Machine-learning estimates, not calculations

According to estimated r2SCAN+rVV10, P6/mmm ScB2(11-20) on Pm-3m TbHg(110) has an interfacial work of separation of 3.1 J/m^2.
At the estimated r2SCAN+rVV10 level, a V3B4 (001)/TaTe4 (100) stack shows an interfacial work of separation of 2.2 J/m^2.